ML-r2SCAN, quasi-harmonic to first order predicts that DyMg4Si2Pt2 (No. 11) has a r2SCAN-calculated average linear thermal expansivity at T = 300 K of 12.2 ×10⁻⁶ K⁻¹.
ML-r2SCAN predicts that Ca3GeO5 (Pm) has a direction-averaged coefficient of linear thermal expansion (CLTE) at 300 K of 10.5 ×10⁻⁶ K⁻¹.